Estimates, from a fitted model

ML-estimated Young modulus [GPa]:
DyCa4C2IO9: 76
P4ZrSi2: 110
Ti0.1W0.9C: 590
Ta2AlSi: 265
TiB4: 478
Ga8Gd3Ta: 131
Cd2SbN3 (P63mc, #186): 119
Hf0.24Nb0.76B2: 543
Al0.24Co6.32Sb0.56W0.88: 231
SrCu3Si4O12: 133
Al2.9285Ni0.5124Au1.5371Fe0.022 (P-3m1, #164): 132
Lu7RbSe11: 62
Cr0.94Fe0.06: 285
La2B5F21: 47.3
TiNiAs: 190
Ta0.5Ti0.5C: 524
Fe13Rh126: 342
Cu0.66Pt0.34C: 135
CeTe1.17Au0.78: 79
TlNb2Ge: 158
Cu5Si3: 158
Hf2Sm2O7: 235
CRe: 571
GaF2: 43.1
AsRhS: 231
Fe2.8Ta0.2Ge: 176
CsPrTe2Se8: 29.9
ZnAs4S7: 32.3
Mg0.25Cd0.75NiGe: 118
Al2.84O3.94Se0.06: 347
Mg3Fe0.049Bi0.441Sb1.5Te0.01 (P-3m1, #164): 40.0
Ti3Co4.7Ni0.3: 177